Compound & Space group & Case & Functional & Remark & Result \\
\hline
CaAl8Ga6Ge2O26 & P21/c & - & ML-DFT (r2SCAN) & - & average LTC at 300 K excluding isotope scattering, from r2SCAN Boltzmann transport calculations 9.0 W m-1 K-1 \\
Ca$_3$Zn$_3$Te$_2$O$_{12}$ garnet & - & S$_\text{O}$ center & ML-DD-RSH-CAM & further charges may be stable & (+1/0) thermodynamic transition level above the valence band edge 2.89 eV \\
crystalline Ni$_3$Ir/amorphous ZrO$_2$ interface & - & - & ML-DFT (r2SCAN) & a learned potential made the glass & rigid work of separation 1.60 J m-2 \\
Ce2 Cl30 Cs8 Li2 Np3 & P2/c & - & ML-hybrid DFT (HSE06) & - & estimated bandgap energy 1.38 eV \\